formula	symmetry	method	universal anisotropy
Ba₃TeO₄Br₂	#38	ML-r2SCAN+rVV10	1.2
RaSc₂Os	#129	ML-r2SCAN meta-GGA	4
Ba2InF7	P21/c	ML-r2SCAN meta-GGA	0.25
Ag₂HgSnTe₂S₂	#123	ML-r2SCAN+rVV10	1.5
Sr₃BiO₄Cl	#140	ML-r2SCAN meta-GGA	0.6
Mo₂RuCoN₂	#136	ML-r2SCAN meta-GGA	0.4
KCuP₆	#2	ML-r2SCAN+rVV10	2.4
IrH₁₀N₈O₁₂	#2	ML-r2SCAN+U+rVV10	3
C6H13O3PSe	P-421m	ML-r2SCAN meta-GGA	1.1
In₈Au₂Sn	#156	ML-r2SCAN meta-GGA	1.2
Ca₃RhAu₂In₃	#189	ML-r2SCAN meta-GGA	0.7
SmTa₇O₁₉	#188	ML-r2SCAN meta-GGA	5
Sr₂LaAgIrAu₂	#62	ML-r2SCAN meta-GGA	0.5
Co3TaO8	Cc	ML-r2SCAN+U	0.5
In₁₂Co₃Cu₃NiAu	#99	ML-r2SCAN meta-GGA	0.14
Rb2GdYTe4	P-3m1	ML-r2SCAN+rVV10	0.6
Na9La3Ga4Ni4	P2/c	ML-r2SCAN meta-GGA	1.4
Zr₅ZnCuSnPt₅	#123	ML-r2SCAN meta-GGA	1.0
Ba₂NiIrO₆	#12	ML-r2SCAN+U	0.7
Nb₃Sn₂Sb₅Ru₃	#6	ML-r2SCAN meta-GGA	0.4
MgNi₃	#71	ML-r2SCAN meta-GGA	0.8
CoPd₃Pt₁₀Rh₂	#65	ML-r2SCAN meta-GGA	0.3
Zn₃Ge₂Sb₃Au₁₄Se₁₅	#166	ML-r2SCAN meta-GGA	0.9
Zn₂Pd₂O₃F₅	#107	ML-r2SCAN+U	2.0
RuMnSe₂	#194	ML-r2SCAN meta-GGA	0.9
InPt₂Ge	#63	ML-r2SCAN meta-GGA	1.4
YPt4Au	F-43m	ML-r2SCAN meta-GGA	0.11
Li₄ScV₃Si₆O₈F₆	#2	ML-r2SCAN+rVV10	2.4
La8GaSb5	I-4	ML-r2SCAN+rVV10	0.3
Hf₃TaAs₂P₂	#156	ML-r2SCAN meta-GGA	0.8
Dy₄NbCr₇P₈	#31	ML-r2SCAN meta-GGA	0.11
Sn₅Te₈	#12	ML-r2SCAN+rVV10	2.2